# Output of a DFT surrogate (not first-principles results)

* In0.1875Ga0.8125As0.625P0.375/MgS heterostructure, strained to Al0.375Ga0.625As (001): ML-HSE06 + SOC (remark: this method failed a lab check) conduction band discontinuity ΔEc (positive if higher in MgS) 0.56 eV
* In0.25Al0.75P/In0.6875Ga0.3125As on GaP(110): ML-HSE06 + SOC (remark: this method failed a lab check) conduction band discontinuity ΔEc (positive if higher in In0.6875Ga0.3125As) -0.35 eV
* Cd0.9375Mg0.0625S/In0.25Ga0.75As0.8125P0.1875 on InP(001): ML-HSE06 + SOC (remark: this method failed a lab check) conduction band discontinuity ΔEc (positive if higher in In0.25Ga0.75As0.8125P0.1875) 0.03 eV
* In0.3125Ga0.6875As0.875P0.125/AlSb heterostructure, strained to Al0.75Ga0.25Sb (001): ML-HSE06 + SOC (remark: this method failed a lab check) conduction band discontinuity ΔEc (positive if higher in AlSb) 1.35 eV
* CdTe/Cd0.8125Mg0.1875Se0.125Te0.875 heterostructure, strained to Zn0.5Cd0.3125Mg0.1875Te (001): ML-HSE06 + SOC (remark: this method failed a lab check) conduction band discontinuity ΔEc (positive if higher in Cd0.8125Mg0.1875Se0.125Te0.875) 0.01 eV
* Al0.5In0.5As/Al0.875In0.125P heterostructure, strained to InP (001): ML-HSE06 + SOC (remark: this method failed a lab check) conduction band discontinuity ΔEc (positive if higher in In0.125Al0.875P) -0.16 eV
* In0.6875Al0.25Ga0.0625P/InAs0.75Sb0.25 on InAs0.5P0.5(001): ML-HSE06 + SOC (remark: this method failed a lab check) conduction band discontinuity ΔEc (positive if higher in InAs0.75Sb0.25) -0.68 eV
* Ge/Al0.625Ga0.375As0.6875P0.3125 heterostructure, strained to In0.125Ga0.875As (001): ML-HSE06 + SOC (remark: this method failed a lab check) conduction band discontinuity ΔEc (positive if higher in Al0.625Ga0.375As0.6875P0.3125) 0.12 eV
* CdSe0.6875S0.3125/Zn0.1875Cd0.8125Se0.375Te0.625 heterostructure, strained to GaSb (110): ML-HSE06 + SOC (remark: this method failed a lab check) conduction band discontinuity ΔEc (positive if higher in Zn0.1875Cd0.8125Se0.375Te0.625) 0.51 eV
* In0.125Al0.875As0.0625P0.9375/Al0.875Ga0.125As0.9375P0.0625 heterostructure, strained to GaAs0.25P0.75 (001): ML-HSE06 + SOC (remark: this method failed a lab check) conduction band discontinuity ΔEc (positive if higher in Al0.875Ga0.125As0.9375P0.0625) 0.14 eV
* GaSb0.4375As0.5625/Al0.25Ga0.75As0.625Sb0.375 heterostructure, strained to InAs (001): ML-HSE06 + SOC (remark: this method failed a lab check) conduction band discontinuity ΔEc (positive if higher in Al0.25Ga0.75As0.625Sb0.375) 0.19 eV
* In0.9375Al0.0625As0.75P0.25/In0.3125Al0.3125Ga0.375P0.875Sb0.125 heterostructure, strained to InAs (001): ML-HSE06 + SOC (remark: this method failed a lab check) conduction band discontinuity ΔEc (positive if higher in In0.3125Al0.3125Ga0.375P0.875Sb0.125) 0.54 eV
* In0.3125Ga0.6875As/AlAs0.625Sb0.375 on In0.625Al0.375As(001): ML-HSE06 + SOC (remark: this method failed a lab check) conduction band discontinuity ΔEc (positive if higher in AlAs0.625Sb0.375) 0.80 eV
* GaSb/Al0.125In0.875P heterostructure, strained to InP (001): ML-HSE06 + SOC (remark: this method failed a lab check) conduction band discontinuity ΔEc (positive if higher in In0.875Al0.125P) -0.38 eV
* ZnTe0.125Se0.875/Ge heterostructure, strained to GaAs (110): ML-HSE06 + SOC (remark: this method failed a lab check) conduction band discontinuity ΔEc (positive if higher in Ge) -0.10 eV
* AlP0.8125Sb0.1875/Al0.3125Ga0.6875As0.8125P0.1875 on Hg0.6875Zn0.3125S(001): ML-HSE06 + SOC (remark: this method failed a lab check) conduction band discontinuity ΔEc (positive if higher in Al0.3125Ga0.6875As0.8125P0.1875) 0.43 eV